Neural-network predictions for materials that may not exist.

ML-DFT (r2SCAN) run on NiPt₃Al₄ (P4/mmm, No. 123) finished: compression modulus = 196 GPa
ML-hybrid DFT (HSE06) run on Rb₇Ag₅Hg₃Mn₂Fe₂Se₁₄ (Cm, No. 8) finished: estimated bandgap energy = 1.47 eV
ML-DFT (r2SCAN) run on LaNiRhAl5 (Imm2) finished: plasma frequency ω_p = 4.64 eV
ML-r²SCAN+rVV10 with HSE06 band edges run on monolayer WSSe (Se side down) on AuAl2(111) (remark: this method failed a lab check) finished: n-type Schottky barrier = 0.86 eV